{"compound": "amorphous 39.9In2O3–33.6ZnO–26.6WO3 (mol%)", "method": "ML-r2SCAN", "remark": "a learned potential made the glass", "zero-frequency dielectric constant": 16.6}